Estimated by a model fitted to DFT

| crystal | space group | system | functional | remark | result |
|---|---|---|---|---|---|
| HfO2 | Pca21 | 1NN complex of P occupying one O site with an empty O lattice site | surrogate HSE06 | shallow levels aren't counted | E(+7/+5) − E_VBM 1.53 eV |
| α-Al2O3 | R-3c | complex of Be substituting for Al and In on the Al site | ML-estimated HSE06 | - | defect-pair binding energy for Be_Al(-1) + In_Al(-2) → Be_Al–In_Al(-3) -0.38 eV |
| 3C-SiC | F-43m | nearest-neighbour configuration of Cd at a site normally held by C and Be on the Si sublattice | ML-estimated HSE06 | - | binding energy (positive if they attract) (Fermi level at mid-gap) 2.91 eV |
| ZrO2 | P21/c | N on interstitial sites in charge state +1, monoclinic | ML-HSE06 | - | diffusion barrier 2.44 eV |
| wurtzite GaN | P63mc | one Ga atom in an interstitial position as a nearest neighbour of one Cu atom in an interstitial position | surrogate HSE06 | shallow levels aren't counted | +2/0 level relative to the VBM 2.7 eV |